Machine-learning estimates, not calculations

baddeleyite (ZrO2), F_O substitutional defect next to a single N interstitial / surrogate HSE06 (remark: shallow levels aren't counted) / transition level below conduction band (+2/0): 2.94 eV